orthorhombic Be₂PN₃ (Cmc2₁) / ML-r2SCAN / low-frequency dielectric constant: 8
orthorhombic KTbZnSe₃ (Cmcm) / ML-r²SCAN and r²SCAN+rVV10 / low-frequency dielectric constant: 11